Machine-learning estimates, not calculations

- HoRh (110)/CoSi2 (110) interface: estimated r2SCAN+rVV10 work of interfacial separation 3.37 J/m2
- Nb5Ge3 (110)/Mo5Ge3 (101) interface: estimated r2SCAN+rVV10 work of interfacial separation 4.02 J/m2
- MgTe2 (100)/KI (100) interface: estimated r2SCAN+rVV10 work of interfacial separation 0.29 J/m2
- TaN (10-11) [P-6m2]/Pb (111) interface: estimated r2SCAN+rVV10 work of interfacial separation 2.39 J/m2